Values estimated by a neural network for possibly hypothetical materials

orthorhombic rubidium palladium sulfide (Rb2PdS2) (Immm, No. 71), (011) face by ML-r2SCAN+rVV10 -> surface energy 0.41 J/m²